Surrogate-model predictions

## rock-salt GdSb(100) covered by cubic YP(100)
surrogate r²SCAN+rVV10 results
interfacial work of separation: 1.1 J m-2

## orthorhombic SrBi2Ta2O9(100) covered by tetragonal Cr5B3(001)
surrogate r²SCAN+rVV10 results
remark: this method failed a lab check: work of separation
interfacial work of separation: 3.9 J m-2

## trigonal Ag2F(01-11) covered by marcasite-type CuSe2(010)
surrogate r²SCAN+rVV10 results
interfacial work of separation: 0.8 J m-2

## P4/mmm CoPt(001) on I-42d MgSiAs2(101)
surrogate r²SCAN+rVV10 results
remark: this method failed a lab check: work of separation
interfacial work of separation: 3.1 J m-2

## I4/mmm Ba2ZrO4(001) on Fm-3m LaN(100)
surrogate r²SCAN+rVV10 results
interfacial work of separation: 0.5 J m-2

## rhombohedral LaCuO3(10-14) covered by B2 ErMg(110)
surrogate r²SCAN+rVV10 results
interfacial work of separation: 6.5 J m-2

## tetragonal FePt(001) covered by monoclinic TiO(001)
surrogate r²SCAN+rVV10 results
interfacial work of separation: 3.4 J m-2

## hexagonal LaGa2(10-12) covered by orthorhombic PtGe2(110)
surrogate r²SCAN+rVV10 results
interfacial work of separation: 2.4 J m-2

## Pm-3m CoGa(110) on P6/mmm MgB2(10-11)
surrogate r²SCAN+rVV10 results
interfacial work of separation: 2.6 J m-2

## orthorhombic P(010) covered by tetragonal NbTe4(110)
surrogate r²SCAN+rVV10 results
remark: this method failed a lab check: work of separation
interfacial work of separation: 0.2 J m-2

## orthorhombic Pt2Ge3(100) covered by fluorite-type PrH2(110)
surrogate r²SCAN+rVV10 results
interfacial work of separation: 2.1 J m-2

## orthorhombic Y4C5(010) covered by FeB-type ZrGe(001)
surrogate r²SCAN+rVV10 results
interfacial work of separation: 2.6 J m-2

## tetragonal TaAs(101) covered by trigonal Zr5Te6(10-10)
surrogate r²SCAN+rVV10 results
interfacial work of separation: 1.7 J m-2

## Pmmn TaNi3(010) on Fm-3m Na2Te(110)
surrogate r²SCAN+rVV10 results
remark: this method failed a lab check: work of separation
interfacial work of separation: 1.4 J m-2

## tetragonal SrMoO4(001) covered by cubic YP(100)
surrogate r²SCAN+rVV10 results
remark: this method failed a lab check: work of separation
interfacial work of separation: 1.1 J m-2

## Fd-3m NdMg2(100) on P4/nmm LaCuOS(001)
surrogate r²SCAN+rVV10 results
remark: this method failed a lab check: work of separation
interfacial work of separation: 2.1 J m-2

## NbB(111) (CrB structure)/Cd(0001) interface
surrogate r²SCAN+rVV10 results
remark: this method has passed no lab check, and failed one on pairs that react
interfacial work of separation: 2.1 J m-2

## cubic ZnS(110) covered by stannite Cu2CdSnTe4(101)
surrogate r²SCAN+rVV10 results
interfacial work of separation: 0.4 J m-2

## Fm-3m HoS(100) on P42/mbc PdSe(001)
surrogate r²SCAN+rVV10 results
remark: this method failed a lab check: work of separation
interfacial work of separation: 1.7 J m-2

## orthorhombic Ca3GeO(110) covered by bcc Mo(110)
surrogate r²SCAN+rVV10 results
remark: this method failed a lab check: work of separation
interfacial work of separation: 2.1 J m-2

## P63/mmc Ru(10-10) on P6/mmm SrPd5(10-10)
surrogate r²SCAN+rVV10 results
interfacial work of separation: 4.2 J m-2

## rhombohedral ScCl3(0001) covered by tetragonal ZnF2(101)
surrogate r²SCAN+rVV10 results
interfacial work of separation: 0.2 J m-2

## cubic CaS(100) covered by orthorhombic Y3Ge5(010)
surrogate r²SCAN+rVV10 results
remark: this method failed a lab check: work of separation
interfacial work of separation: 0.6 J m-2

## cubic YbHg(100) covered by hexagonal PtSn(10-11)
surrogate r²SCAN+rVV10 results
interfacial work of separation: 3.2 J m-2

## tetragonal Hf3Ge(110) covered by α-Ta(110)
surrogate r²SCAN+rVV10 results
interfacial work of separation: 4.4 J m-2

## tetragonal Hf2Si(001) covered by hexagonal WC(10-10)
surrogate r²SCAN+rVV10 results
interfacial work of separation: 5.5 J m-2

## cubic ScPd3(110) covered by cubic TiW(110) [bcc (110)]
surrogate r²SCAN+rVV10 results
interfacial work of separation: 4.3 J m-2

## fluorite-type NiSi2(111) covered by hexagonal Cr2AlC(0001)
surrogate r²SCAN+rVV10 results
interfacial work of separation: 4.2 J m-2

## C49 ZrSi2(021) covered by orthorhombic VB(010)
surrogate r²SCAN+rVV10 results
interfacial work of separation: 4.2 J m-2

## B27-TiB(001) covered by TaN(10-10) (P-6m2)
surrogate r²SCAN+rVV10 results
interfacial work of separation: 2.8 J m-2

## Fd-3m ZrMo2(110) on R-3m KPrO2(10-14)
surrogate r²SCAN+rVV10 results
remark: this method failed a lab check: work of separation
interfacial work of separation: 1.2 J m-2

## P63/mmc Hf(0001) on Pm-3m TiRu(110)
surrogate r²SCAN+rVV10 results
interfacial work of separation: 4.7 J m-2